Values estimated by a neural network (not first-principles results):

Calculations on cubic Li$_6$Al$_4$ZnIr$_4$ (Fd$\bar{3}$m) with ML-r2SCAN, quasi-harmonic to first order yield a direction-averaged linear expansion coefficient α$_L$(300 K) computed with the r2SCAN functional of 13.8 10⁻⁶/K.